Estimated by a model fitted to DFT

The S_N-Ti_B complex in bulk hexagonal BN was studied in estimated HSE06 (remark: shallow levels aren't counted), where its transition level below conduction band (0/-1) equals 0.06 eV.